Estimates for ideal, clean interfaces

## tetragonal NbTe₄ (100) on a L21 Co₂FeAl (110) substrate
ML-r2SCAN+rVV10 results
work of separation (WoS): 1.49 J/m2